Calculated results with some random noise added

sapphire (Al2O3), V_O-V_O pair
functional: approximate HSE06
defect-pair binding energy for v_O(-2) + v_O(0) → v_O–v_O(-2): 1.86 eV

CuAu-I ordered InGaAs2 (space group P-4m2), Te occupying one As site paired with Si at a site normally held by Ga at nearest-neighbour distance, an ordered alloy
functional: approximate HSE06
equilibrium binding energy at mid-gap: -0.62 eV

monoclinic Ga2O3, titanium replacing a gallium atom paired with zirconium on the gallium site
functional: approximate HSE06
binding energy (positive if they attract) (between neutral defects): -0.43 eV

sinoite (Si2N2O), empty O lattice site with C at a site normally held by N as its nearest neighbour
functional: approximate HSE06
binding energy (positive if they attract) (C_N(-1) + v_O(0) → C_N–v_O(-1)): 0.11 eV

cubic Y2O3 (space group Ia-3), extra, interstitial O atom next to an O atom at an interstitial site
functional: approximate HSE06
association energy for O_i(+1) + O_i(+1) → O_i–O_i(+2): -0.28 eV

monoclinic HfO2 (space group P21/c), Ba on Hf's site next to S on O's site
functional: approximate HSE06
binding energy when E_F lies at the conduction band's bottom: 0.78 eV

beta-Si3N4 (space group P63/m), aluminum in place of one silicon atom paired with magnesium on the silicon site
functional: approximate HSE06
binding energy associated with Al_Si(-1) + Mg_Si(-2) → Al_Si–Mg_Si(-3): -1.45 eV

monoclinic ZrO2 (space group P21/c), Cl on O's site next to Si on Zr's site
functional: approximate HSE06
remark: Cl_O–Si_Zr(+5) can rearrange into a lower defect; Cl_O–Si_Zr(+5) may not be converged; the host may rearrange around Cl_O–Si_Zr(+5); the host may rearrange around Cl_O(+3)
binding energy (positive if they attract) (Cl_O(+3) + Si_Zr(+1) + h⁺ → Cl_O–Si_Zr(+5)): 0.7 eV

4H-SiC, Si atom occupying a C site beside P replacing a C atom
functional: approximate HSE06
pair binding energy (P_C(+1) + Si_C(+1) → P_C–Si_C(+2)): -0.2 eV